# Predictions of a model fitted to DFT for possibly hypothetical materials

| Crystal | Space group | Case | Functional | Remark | Result |
|---|---|---|---|---|---|
| Cr | Im-3m | dilute Mn solute | ML-r²SCAN | - | solution energy referenced to the solute's elemental chemical potential 0.26 eV |
| Ba3 Ir1 O6 | P4/mnc, no. 128 | - | ML-r²SCAN | - | ε_∞ 5.55 |
| amorphous Sn–Ge–Sb–Te (14 at.% Sn, 53 at.% Ge, 6 at.% Sb and 27 at.% Te) | - | - | ML-r²SCAN | a learned potential made the glass | static relative permittivity 33.4 |
| trigonal SiO2(10-10)/ZnGeP2(110) interface | - | - | ML-r2SCAN+rVV10 with HSE06 band edges | - | valence band offset of SiO2 with respect to ZnGeP2 -3.48 eV |
| Al4 Zn1(10-14) surface | R-3m, no. 166 | - | ML-r²SCAN | - | surface energy γ 0.90 J/m^2 |
| Co1 Fe1 Nb1 Si1(10-17) surface | R-3m, no. 166 | - | ML-r²SCAN | - | work function Φ 4.23 eV |
| C1 N4 Nb1 Ti4 | I4/mmm, no. 139 | - | ML-r2SCAN, quasi-harmonic to first order | - | r²SCAN orientation-averaged coefficient of linear thermal expansion at 300 K 7.3 ppm/K |
| Cmcm HfSi2(010) on Pbca PdS2(001) | - | - | ML-r2SCAN+rVV10 | this method failed a lab check | W_sep 1.95 J/m^2 |
| Ca1 Nb1 O4 | P-1, no. 2 | Sn-on-Nb substitution | an ML model of the study of a defect (r2SCAN, against HSE06's band edges) | further charges may be stable | defect formation energy at mid-gap under the most favorable growth conditions -0.46 eV |
| Ni(0001) surface | P63/mmc, no. 194 | - | ML-RPBE | - | hydrogen adsorption energy calculated with the RPBE functional -0.41 eV |
| Ca2 Cr1 O6 Sb1 | Cmc21, no. 36 | - | ML-r2SCAN+U | - | hole mass 8.5 mₑ |
| Sr3CaO4 | Imm2 | (010) surface | ML-r²SCAN | - | surface energy γ 0.62 J/m^2 |